According to ML-r2SCAN, ZrEu₄(CN₂)₃I₃ (space group R3̄m) has an elastic shear modulus of 16.9 GPa.
At the ML-r2SCAN level, ScHf2Ni4Ge4 (space group Immm) shows an elastic shear modulus of 94 GPa.
According to ML-r2SCAN, Np2PtZn6 (space group P-3m1) has an elastic shear modulus of 29.5 GPa.
At the ML-r2SCAN level, Sc5ZrPt4 (space group P4/mmm) shows an elastic shear modulus of 44.1 GPa.
According to ML-r2SCAN, BaLa₃LuSi₃O₁₃ (space group P6₃) has an elastic shear modulus of 58 GPa.
According to ML-r2SCAN, YIn₃S₆ (space group P2₁/m) has an elastic shear modulus of 29.1 GPa.
According to ML-r2SCAN, Co4GaAl3 (space group Pmmm) has an elastic shear modulus of 124 GPa.
At the ML-r2SCAN level, LiSm₂YTe₅ (space group P2/c) shows an elastic shear modulus of 20.2 GPa.
According to ML-r2SCAN, LiZr₈CoPt₈Sn₈ (space group P4̄2m) has an elastic shear modulus of 64 GPa.
At the ML-r2SCAN level, Sc5HfGa6 (space group Immm) shows an elastic shear modulus of 38.8 GPa.
According to ML-r2SCAN+U, Be₃Ti₂TaO₉ (space group P3̄m1) has an elastic shear modulus of 115 GPa.
At the ML-r2SCAN level, Na₄Mn₁₅S₂₁ (space group C2/m) shows an elastic shear modulus of 28.3 GPa.
At the ML-r2SCAN level, LaPtAl₃ (space group R3m) shows an elastic shear modulus of 52 GPa.
At the ML-r2SCAN level, Co₃In₂Ge (space group P6/mmm) shows an elastic shear modulus of 64 GPa.
At the ML-r2SCAN level, Mn₂Fe₃Ni₃ (space group R3̄m) shows an elastic shear modulus of 70 GPa.
According to ML-r2SCAN, Sc3Re2 (space group P4/mbm) has an elastic shear modulus of 44.5 GPa.
At the ML-r2SCAN level, Sc₈PSe₃S₄ (space group I4̄m2) shows an elastic shear modulus of 59 GPa.
At the ML-r2SCAN+rVV10 level, Cs₂TeSeS (space group Cc) shows an elastic shear modulus of 9.3 GPa.
At the ML-PBEsol level, Ni₃Zr₇Se₁₄ (space group P3̄) shows an elastic shear modulus of 38.9 GPa.
According to ML-r2SCAN, Ti₃₄Al₃₁Ge₁₅ (space group P3) has an elastic shear modulus of 81 GPa.
According to ML-r2SCAN+rVV10, CaYAgTe3 (space group P21/m) has an elastic shear modulus of 19.3 GPa.
According to ML-r2SCAN, ScTiS3 (space group C2/m) has an elastic shear modulus of 48.3 GPa.
According to ML-r2SCAN, Zr₉Co₃Si₅Ge₁₅ (space group P3̄1m) has an elastic shear modulus of 87 GPa.
At the ML-r2SCAN level, CsBaGdMo3O12 (space group C2) shows an elastic shear modulus of 22.5 GPa.